Surrogate-model predictions

hexagonal Ta₂GaC(0001)/L12 VIr₃(100) junction / ML-predicted r2SCAN+rVV10 / work of separation (WoS): 6.77 J/m2
HfO₂(010) [Pbca]/α-CdP₂(100) junction / ML-predicted r2SCAN+rVV10 / work of separation (WoS): 1.09 J/m2
tetragonal Ca₄As₂O(001)/cubic SrSe(100) junction / ML-predicted r2SCAN+rVV10 / work of separation (WoS): 1.19 J/m2
α-ThSiO₄(100)/zircon-type CaCrO₄(100) junction / ML-predicted r2SCAN+rVV10 / work of separation (WoS): 1.46 J/m2
β-Mo₂N(001)/tetragonal Hf₂Si(001) junction / ML-predicted r2SCAN+rVV10 / work of separation (WoS): 4.45 J/m2
Pnma Mg2SiO4(100) on Pmn21 AgCu2PS4(110) / ML-predicted r2SCAN+rVV10 / work of separation (WoS): 0.52 J/m2
rutile RuO₂(100)/fcc Au(111) junction / ML-predicted r2SCAN+rVV10 / work of separation (WoS): 0.91 J/m2
tetragonal SrTiN₂(001)/chalcopyrite MgGeP₂(100) junction / ML-predicted r2SCAN+rVV10 / work of separation (WoS): 0.96 J/m2
tetragonal CrO₂(110)/cubic SrZrO₃(110) junction / ML-predicted r2SCAN+rVV10 (remark: this method failed a lab check: work of separation) / work of separation (WoS): 1.23 J/m2
P-3m1 Ni2In3(01-11) on Pmc21 AlInN2(010) [wurtzite (10-10)] / ML-predicted r2SCAN+rVV10 (remark: this method failed a lab check: work of separation) / work of separation (WoS): 1.82 J/m2
rhombohedral RbTbSe₂(10-11)/hexagonal GaN(10-10) junction / ML-predicted r2SCAN+rVV10 / work of separation (WoS): 0.6 J/m2
fcc Al(111)/cubic Rb₂TeCl₆(110) junction / ML-predicted r2SCAN+rVV10 (remark: this method failed a lab check: work of separation) / work of separation (WoS): 0.27 J/m2
P-62m Pd2Si(10-10) on Fm-3m RbCl(110) / ML-predicted r2SCAN+rVV10 (remark: this method failed a lab check: work of separation) / work of separation (WoS): 0.57 J/m2
Al₃Sc(111)/zircon-structured HfSiO₄(101) interface / ML-predicted r2SCAN+rVV10 (remark: this method failed a lab check: a work of adhesion's change between two substrates) / interfacial cleavage energy: 1.54 J/m2
tetragonal V₃B₂(201)/fcc Pt(100) junction / ML-predicted r2SCAN+rVV10 / work of separation (WoS): 5.59 J/m2
orthorhombic Cu₂SnTe₃(101)/CsCl-type LiTl(111) junction / ML-predicted r2SCAN+rVV10 / work of separation (WoS): 1.01 J/m2